Estimates for ideal, clean interfaces

- Sn-terminated CaSnO3(010) (orthorhombic perovskite structure) covered by Ag(001): ML-r2SCAN+rVV10 (remark: this method failed a lab check: a work of adhesion's change between two substrates) W_sep 1.22 J/m2
- Pd4Se(100) covered by Cu3Ge(100): ML-r2SCAN+rVV10 W_sep 3.19 J/m2